Machine-learning estimates, not calculations

crystal  theory  remark  work of separation per unit area [J/m2]
ZrSi$_2$ (010) on a CdO (100) substrate  ML-estimated r2SCAN+rVV10  this method failed a lab check: work of separation  2.67
cubic TaN (100) on a PrOBr (001) substrate  ML-estimated r2SCAN+rVV10  this method failed a lab check: work of separation  0.45